Q: What does ML-HSE06 give for the point defect F$_{i}$ in TlCaF$_{5}$ in P2$_{1}$/c, monoclinic (remark: further charges may be stable)?
A: The (0/-1) defect level below the bottom of the conduction band is 3.17 eV.

Task: estimate the ML-r²SCAN result for Sb$_{2}$GeO$_{5}$ in C2/c, monoclinic.
Answer: birefringence 0.112